Properties predicted by machine learning for materials that may not exist

Compound & Method & Remark & Barrier height for electrons going from the first layer to the second layer [eV] \\
\hline
InxAl1−xAs (x = 0.9375)/In0.3125Al0.6875As0.375Sb0.625 heterojunction, coherently strained to (110)-oriented CdSe & ML-HSE06 with spin–orbit coupling & this method failed a lab check & 1.2 \\
InxGa1−xAs (x = 0.5625)/In0.25Al0.75As0.875P0.125 heterojunction, coherently strained to (001)-oriented GaAs0.375Sb0.625 & ML-HSE06 with spin–orbit coupling & this method failed a lab check & 0.8 \\
InP/Hg0.5Cd0.5Se on InAs0.9375Sb0.0625(110) & ML-HSE06 with spin–orbit coupling & this method failed a lab check & -0.5 \\
In0.75Al0.1875Ga0.0625As/InAs heterojunction, coherently strained to (001)-oriented GaSb & ML-HSE06 with spin–orbit coupling & this method failed a lab check & -0.2 \\
Al0.1875Ga0.8125As0.625P0.375/GaAs heterojunction, coherently strained to (001)-oriented GaAs & ML-HSE06 with spin–orbit coupling & this method failed a lab check & -0.3 \\
Ge1−xSnx (x = 0.09375)/Si1−xGex (x = 0.75) heterojunction, coherently strained to (001)-oriented Si0.90625Ge0.09375 & ML-HSE06 with spin–orbit coupling & this method failed a lab check & 0.0 \\
InxGa1−xP (x = 0.3125)/AlxGa1−xP (x = 0.9375) heterojunction, coherently strained to (110)-oriented InP & ML-HSE06 with spin–orbit coupling & this method failed a lab check & 0.1 \\
GaAs/Zn0.4375Mg0.5625S0.9375Te0.0625 heterojunction, coherently strained to (001)-oriented GaAs & ML-HSE06 with spin–orbit coupling & this method failed a lab check & 0.4 \\
GaAs0.5P0.5/Al0.875Ga0.125As0.75P0.25 on Al0.5625Ga0.4375P(001) & ML-HSE06 with spin–orbit coupling & this method failed a lab check & -0.5 \\
InxGa1−xN (x = 0.3125)/AlxGa1−xN (x = 0.6875) heterojunction, coherently strained to (10−10)-oriented Al0.5Ga0.5N & ML-HSE06 with spin–orbit coupling & this method failed a lab check & 1.5 \\
Si/Si0.78125Ge0.15625Sn0.0625 heterojunction, coherently strained to (001)-oriented In0.125Ga0.875As & ML-HSE06 with spin–orbit coupling & this method failed a lab check & 0.3 \\
Al0.125Ga0.875N/In0.1875Ga0.8125N on GaN(0001) & ML-HSE06 with spin–orbit coupling & this method failed a lab check & -0.7 \\
InAs1−xPx (x = 0.5)/AlAs1−xSbx (x = 0.1875) heterojunction, coherently strained to (001)-oriented InP & ML-HSE06 with spin–orbit coupling & this method failed a lab check & 0.6 \\
In0.8125Ga0.1875As0.5625P0.4375/In0.25Ga0.75As0.25Sb0.75 heterojunction, coherently strained to (001)-oriented GaAs0.1875Sb0.8125 & ML-HSE06 with spin–orbit coupling & this method failed a lab check & 0.4 \\
Ge/Si1−xGex (x = 0.03125) heterojunction, coherently strained to (110)-oriented GaAs & ML-HSE06 with spin–orbit coupling & this method failed a lab check & -0.4 \\
In0.1875Al0.375Ga0.4375N/AlxGa1−xN (x = 0.75) heterojunction, coherently strained to (0001)-oriented GaN & ML-HSE06 with spin–orbit coupling & this method failed a lab check & 1.0 \\
InAs0.5625P0.4375/ZnTe on Zn0.125Cd0.875Se(001) & ML-HSE06 with spin–orbit coupling & this method failed a lab check & 1.4 \\
AlxGa1−xSb (x = 0.3125)/AlAs1−xSbx (x = 0.6875) heterojunction, coherently strained to (110)-oriented Hg0.25Mg0.75Se & ML-HSE06 with spin–orbit coupling & this method failed a lab check & 0.0 \\
InAs0.9375P0.0625/In0.1875Al0.0625Ga0.75Sb on InP(001) & ML-HSE06 with spin–orbit coupling & this method failed a lab check & 0.9 \\
AlxGa1−xSb (x = 0.875)/InAs1−xSbx (x = 0.4375) heterojunction, coherently strained to (001)-oriented InP & ML-HSE06 with spin–orbit coupling & this method failed a lab check & -0.8 \\
GaAs1−xPx (x = 0.875)/In0.8125Al0.1875As0.625Sb0.375 heterojunction, coherently strained to (001)-oriented GaSb & ML-HSE06 with spin–orbit coupling & this method failed a lab check & 0.1 \\
In0.875Ga0.125As0.875P0.125/In0.3125Al0.1875Ga0.5As heterojunction, coherently strained to (110)-oriented GaAs & ML-HSE06 with spin–orbit coupling & this method failed a lab check & 0.5 \\
Zn0.5625Cd0.4375Se/Al0.6875Ga0.3125As on GaAs(001) & ML-HSE06 with spin–orbit coupling & this method failed a lab check & 0.7 \\
In0.3125Al0.6875As0.3125Sb0.6875/In0.0625Al0.75Ga0.1875As0.5P0.5 heterojunction, coherently strained to (001)-oriented InP & ML-HSE06 with spin–orbit coupling & this method failed a lab check & -0.4 \\
In0.0625Al0.375Ga0.5625Sb/AlAs1−xSbx (x = 0.875) heterojunction, coherently strained to (110)-oriented InAs0.8125Sb0.1875 & ML-HSE06 with spin–orbit coupling & this method failed a lab check & 0.2 \\
Hg0.25Mg0.75S0.6875Te0.3125/InAs heterojunction, coherently strained to (001)-oriented In0.875Al0.125As & ML-HSE06 with spin–orbit coupling & this method failed a lab check & -0.7 \\
Al0.9375Ga0.0625As0.125P0.875/ZnxCd1−xS (x = 0.625) heterojunction, coherently strained to (110)-oriented ZnSe & ML-HSE06 with spin–orbit coupling & this method failed a lab check & -0.3 \\
In0.3125Al0.6875As0.375Sb0.625/In0.6875Al0.3125As0.6875Sb0.3125 on Al0.8125Ga0.1875Sb(001) & ML-HSE06 with spin–orbit coupling & this method failed a lab check & -0.7 \\
GaAs/InxGa1−xP (x = 0.125) heterojunction, coherently strained to (001)-oriented AlP & ML-HSE06 with spin–orbit coupling & this method failed a lab check & 0.1 \\
AlAs/InxGa1−xP (x = 0.75) heterojunction, coherently strained to (001)-oriented In0.125Al0.875As & ML-HSE06 with spin–orbit coupling & this method failed a lab check & -0.2 \\
AlxGa1−xP (x = 0.125)/InxAl1−xP (x = 0.25) heterojunction, coherently strained to (001)-oriented In0.27Ga0.73As & ML-HSE06 with spin–orbit coupling & this method failed a lab check & 0.0 \\
In0.3125Ga0.6875P/In0.375Al0.625P on Al0.3125Ga0.6875As(001) & ML-HSE06 with spin–orbit coupling & this method failed a lab check & -0.2 \\